Surrogate-model predictions

* P4mm BaTiO3(100) on I-42d ZnGeAs2(100): surrogate r²SCAN+rVV10 work of separation 1 J/m²
* R3m NiS(10-11) on Fm-3m PrN(100): surrogate r²SCAN+rVV10 (remark: this method failed a lab check: work of separation) work of separation 1.3 J/m²
* Pm$\bar{3}$m CoAl (100) on I4/mcm CuAl$_2$ (211): surrogate r²SCAN+rVV10 work of separation 5.9 J/m²
* Pa$\bar{3}$ PdSb$_2$ (100) on P$\bar{3}$m1 PtSe$_2$ (0001): surrogate r²SCAN+rVV10 work of separation 0.4 J/m²
* Fm$\bar{3}$m Co$_2$FeAl (111) on P2$_1$/c BaO$_2$H$_2$ (001): surrogate r²SCAN+rVV10 (remark: this method failed a lab check: work of separation) work of separation 1.1 J/m²
* La$_2$O$_3$ (0001)/Pb (111) interface: surrogate r²SCAN+rVV10 (remark: this method failed a lab check: a work of adhesion's change between two substrates) work of separation 0.4 J/m²